Surrogate-model predictions

Within ML-estimated HSE, Ta migration by the interstitial mechanism in Cu2O (Pn-3m) (cuprite, charge +5) is found to have a migration barrier of 1.24 eV. Be on Hf's site next to a vacancy of O in monoclinic HfO2 (P21/c) was studied in ML-HSE, where its binding energy (> 0 is attractive) for (Be_Hf–v_O)′′ formed from Be_Hf′′ + v_O^{×} equals 0.25 eV. I_O-F_O in rutile GeO2 was studied in estimated HSE, where its binding energy (> 0 is attractive) for Fermi level in the middle of the gap equals -0.01 eV. Ag on Ge's site next to P on Ge's site in diamond-cubic Ge (Fd-3m) was studied in ML-predicted HSE (remark: shallow levels aren't counted), where its trap depth Ec − Et (-/0) equals 0.41 eV. Ta_W-Nb_W in 2H-WS2 was studied in surrogate HSE, where its binding energy (> 0 is attractive) for (Nb_W–Ta_W)′ formed from Nb_W′ + Ta_W′ + h⁺ equals -0.29 eV. Na_Ti-In_Ti in anatase TiO2 was studied in ML-estimated HSE, where its binding energy (> 0 is attractive) for Fermi level at the host's own trapped hole's level equals 0.18 eV. Within estimated r²SCAN, C-vacancy-assisted migration of C-site Bi in SiC (P63mc) (4H, charge state -1) is found to have a migration barrier of 4.75 eV. Within ML-predicted HSE, Zn on Si's site next to a vacancy of O in α-quartz SiO2 (P3221) (remark: shallow levels aren't counted) is found to have a trap level Et − Ev (-/0) of 4.09 eV. Within ML-estimated HSE, B on In's site next to Sc on In's site in InGaZnO4 (P2/m) (an ordered alloy) (remark: shallow levels aren't counted) is found to have a trap depth Ec − Et (0/+) of 2.54 eV. P on O's site next to Si on Al's site in θ-Al2O3 (C2/m) was studied in ML-HSE, where its binding energy (> 0 is attractive) for (P_O–Si_Al)^{••} formed from P_O^{•} + Si_Al^{•} equals -0.23 eV. Within surrogate HSE, Fe_i-Zn_Ga in zinc blende GaSb (F-43m) is found to have a binding energy (> 0 is attractive) for Fermi level at the valence band maximum of 0.38 eV. Within ML-predicted HSE, N_i-Hf_Ce in ceria (CeO2) (Fm-3m) is found to have a binding energy (> 0 is attractive) for (Hf_Ce–N_i)^{•••} formed from Hf_Ce^{×} + N_i^{•••} of 0.92 eV. Within ML-estimated HSE, As on N's site next to interstitial Cl in wurtzite AlN (P63mc) (remark: shallow levels aren't counted) is found to have a trap level Et − Ev (-/+) of 3.32 eV. Zn-vacancy-assisted migration of Zn-site Sc in ZnS (F-43m) (zinc-blende, charge state -1) was studied in estimated r²SCAN, where its migration barrier equals 1.39 eV. Within ML-predicted r²SCAN, Sc migration by the interstitial mechanism in Si2N2O (Cmc21) (orthorhombic, charge +1) is found to have a migration barrier of 0.83 eV. Sb on Ga's site next to interstitial Li in zinc-blende GaAs (F-43m) was studied in ML-HSE, where its binding energy (> 0 is attractive) for (Sb_Ga–Li_i)^{•••} formed from Sb_Ga^{••} + Li_i^{•} equals -0.67 eV.